Estimates, from a fitted model

Columns: ML-estimated bandgap [eV]; ML-estimated highest Raman-active frequency [cm⁻¹]; ML-estimated formation enthalpy [eV/atom]
Cu3PS1.37Se2.63 1.63, 440, -0.26
K2AsOF3 5.04, 760, -2.5
NaSb(AsSe3)2 1.42, 280, -0.33
Ba8.007Sn1.9409Si0.1022Bi7.949Se24 0.70, 230, -1.1
KIn3Se5 (potassium indium selenide) 2.09, 250, -0.8
NiAs2S4 1.26, 410, -0.31
CdGa4As4S 1.43, 340, -0.48
K2InCuSe4 1.55, 250, -0.9
CoP2.9Si0.1 0.46, 510, -0.45
Ti3Cr2Sn3O12 (titanium chromium tin oxide) 1.61, 770, -2.5
CoBr0.1Cl1.9O6 4.38, 1200, -0.34
SnPtS4 (tin platinum sulfide) 1.41, 360, -0.46
rhombohedral Li0.15K0.85ScO2 (lithium potassium scandium oxide) [#166] 5.73, 600, -3.1
Hf2N2O 2.90, 750, -2.5
LaAg0.99Li0.01TeS 1.77, 260, -1.4
PAl0.95In0.05O4 [I41/amd] 7.65, 1200, -3.0
As0.2P0.8 0.28, 470, -0.04
tetragonal Ba2ZnO2Br2 [#139] 3.60, 440, -2.5
Na2Zn3O4 (sodium zinc oxide) 3.19, 630, -1.7
Bi0.94Gd0.06OBr 2.67, 480, -1.3
BaCuNiS3 (barium copper nickel sulfide) 0.71, 370, -1.1
ScCuS1.4O0.6 2.11, 520, -1.9
Si4IrSe [Pbam] 1.15, 470, -0.41
ZnAl2Se2.78Te1.22 2.96, 380, -0.9